Q: What does ML-r²SCAN give for Cs2HgSnSe4 in No. 82?
A: The rigidity modulus is 7.9 GPa.

Q: What does ML-r²SCAN give for SiIn2ZnAl3 in No. 160?
A: The rigidity modulus is 22.3 GPa.

Task: estimate the ML-r²SCAN result for ilmenite-type KSbO3.
Answer: rigidity modulus 36.3 GPa

Q: What does ML-r²SCAN give for CaY2I6 in No. 139?
A: The rigidity modulus is 10.1 GPa.

Q: What does ML-r²SCAN give for Sc3SiN in P4/mbm?
A: The rigidity modulus is 79 GPa.

Task: estimate the ML-r²SCAN result for Ba4ScNb2BiO12 in No. 2.
Answer: rigidity modulus 71 GPa

Task: estimate the ML-r²SCAN result for Hg2Zr2As3N in No. 5.
Answer: rigidity modulus 27.8 GPa

Q: What does ML-r²SCAN give for Ru2Fe6H in No. 225?
A: The rigidity modulus is 76 GPa.